Estimates for ideal, clean interfaces

crystal & functional & remark & interfacial work of separation [J m-2] \\
\hline
Mo5Ge3 (100) (I4/mcm)/FeAl6 (111) (Cmcm) & ML-r2SCAN+rVV10 & - & 2.5 \\
NbIr (101) (P4/mmm)/LiH (100) (Fm-3m) & ML-r2SCAN+rVV10 & this method failed a lab check: work of separation & 1.5 \\
TiSi (110) (Pnma)/Bi4Ge3O12 (110) (I-43d) & ML-r2SCAN+rVV10 & this method failed a lab check: work of separation & 1.9 \\
Ti2AlN (0001) (P6_3/mmc)/Ti3Ge (101) (I-4) & ML-r2SCAN+rVV10 & - & 4.1 \\
NbRh3 (100) (Pm-3m)/Ba2Nb5O9 (001) (P4/mmm) & ML-r2SCAN+rVV10 & - & 2 \\
La (100) (Fm-3m)/La2BiO2 (101) (I4/mmm) & ML-r2SCAN+rVV10 & - & 2.1 \\
Mo2B (211) (I4/mcm)/Ru (10-10) (P6_3/mmc) & ML-r2SCAN+rVV10 & - & 5.7 \\
Pd (111)/B2O3 (01−11) interface & ML-r2SCAN+rVV10 & this method failed a lab check: a work of adhesion's change between two substrates & 0.5 \\
PtGe2 (010) (Pnnm)/HgI2 (001) (P4_2/nmc) & ML-r2SCAN+rVV10 & this method failed a lab check: work of separation & 0.3 \\
La (001)/baddeleyite-type HfO2 (001) interface & ML-r2SCAN+rVV10 & this method failed a lab check: a work of adhesion's change between two substrates & 2.2 \\
AgAlSe2 (110) (I-42d)/YPtSb (110) (F-43m) & ML-r2SCAN+rVV10 & - & 1.1 \\
P63mc Ru7B3(0001) on Imm2 Cu2GeTe3(101) & ML-r2SCAN+rVV10 & - & 3.1 \\